formula & space group & method & phonon free energy at 1000 K [meV per atom] \\
\hline
Zn3Na4S5 & Pnma & ML-r²SCAN & -382 \\
ZrInMnSe3 & Cmcm & ML-r²SCAN & -489 \\
Ca3B2N4 & Pnnm & ML-r²SCAN & -183 \\
Mo4C2ClO6F3 & P1 & ML-r²SCAN & -206 \\